Every entry in this file is a machine-learned estimate of what the listed functional would return, not a calculated or measured result. Some random noise has been added.

Going by estimated HSE, the complex binding energy for neutral pair from neutral constituents (isolated defects minus complex) for the N$_{\mathrm{Ge}}$–Ru$_{\mathrm{i}}$ complex in zinc blende SiGe (an ordered alloy) should be about 1.9 eV.
Q: What is the estimated HSE complex binding energy (neutral defects, energy released on pairing) for Fe on Si's site next to interstitial Ta in diamond cubic Si (Fd-3m)? A: 2.6 eV.
Next is Mg on Ge's site next to Pt on Ge's site in zinc-blende SiGe (F-43m, an ordered alloy), where estimated HSE puts the binding energy Eb for neutral pair from neutral constituents (positive = bound) at 0.6 eV.
The estimated HSE binding energy Eb (isolated defects minus complex) for neutral pair from neutral constituents for a substitutional Ag impurity complexed with a substitutional Cl impurity (Ag(Si)–Cl(Si)) in diamond cubic Si is about 2.50 eV.
The table lists the estimated HSE overall binding energy for a vacancy whose nearest neighbours include one B and one P in Si (remark: all defects neutral) as about 2.6 eV.
Estimated HSE puts the complex binding energy for neutral defects (positive if bound) for S incorporated on the Ge sublattice complexed with an interstitial N atom in zinc-blende Si₀.₅Ge₀.₅ (ordered alloy) at about 1.9 eV.
Using estimated HSE, we find that the binding energy E$_b$ (neutral defects, isolated defects minus complex) for Cu on Ge's site next to Sb on Ge's site in zinc-blende SiGe (F-43m, an ordered alloy) is 0.8 eV.
The predicted binding energy Eb (neutral pair from neutral constituents, positive = bound) for the (Cd_Ge–Mn_i) defect complex in zinc blende SiGe (long-range-ordered alloy), using estimated HSE, is 1.6 eV.
Property: binding energy for neutral defects (energy released on pairing); system: vanadium on Ge's site next to W on Ge's site in diamond-cubic Ge (Fd-3m); estimated HSE value: 1.8 eV.
